Estimated by a model fitted to DFT

crystal, symmetry, system, theory, result
monoclinic ZrO2, -, one N atom in place of a host O atom next to Re substituting for Zr, ML-estimated HSE06, energy gain upon N_O(-1) + Re_Zr(-1) → N_O–Re_Zr(-2) 0.04 eV
bixbyite In2O3, -, Be_In-Y_In pair, ML-HSE06, binding energy when E_F lies at the conduction band's bottom 0.19 eV
silicon, -, Cu_i-N_i complex, surrogate HSE06, fixed-charge binding energy (q = +1) 0.76 eV
alpha-SnO, P4/nmm, Ba on Sn's site next to Ti on Sn's site, ML-predicted HSE06, "complex binding energy, Ba_Sn(0) + Ti_Sn(0) → Ba_Sn–Ti_Sn(0) 0.05 eV"
low quartz (SiO2), -, gallium replacing an oxygen atom next to niobium replacing a silicon atom, ML-estimated HSE06, binding energy (positive if they attract) (Ga_O(-1) + Nb_Si(+1) → Ga_O–Nb_Si(0)) 3.01 eV
wurtzite AlN, P63mc, Ga_Al-Be_i complex, ML-estimated HSE06, energy released by the reaction Ga_Al(0) + Be_i(0) → Ga_Al–Be_i(0) 0.22 eV
monoclinic HfO2, P21/c, As_O-Ti_Hf pair, ML-estimated HSE06, "energy lowering upon pairing, As_O(+3) + Ti_Hf(0) → As_O–Ti_Hf(+3) 1.4 eV"
hexagonal BN, -, Ta substituting for B paired with Cl on the N sublattice at nearest-neighbour distance, ML-predicted HSE06, binding energy (positive if they attract) (Fermi level at the conduction band's bottom) 2.99 eV
4H-SiC, P63mc, nearest-neighbor pair of a Co interstitial and As replacing a C atom, surrogate HSE06, charge-neutral pair binding energy 0.76 eV
α-GaN, -, nearest-neighbor pair of tin at a gallium site and chlorine on the nitrogen site, ML-HSE06, binding energy (positive if they attract) (Fermi level at the conduction band's bottom) 0.42 eV
sinoite (Si2N2O), -, La on Si's site next to P on Si's site, ML-estimated HSE06, binding energy (positive if they attract) (between neutral defects) 5.08 eV
wurtzite ZnO, -, extra Fe atom between lattice sites and B substituting for Zn on neighbouring sites, estimated HSE06, "energy lowering upon pairing, B_Zn(+1) + Fe_i(+2) → B_Zn–Fe_i(+3) -0.09 eV"